A fitted model's guesses for materials that may not exist (not calculations).

With ML-r²SCAN, we obtain for ScNaCs$_{2}$H$_{6}$ (space group Fm$\bar{3}$m, #225) an electron band mass of 0.90 m₀. Calculations on Ba7BeSn12O32 (space group Cm) with ML-r²SCAN yield an electron band mass of 0.38 m₀.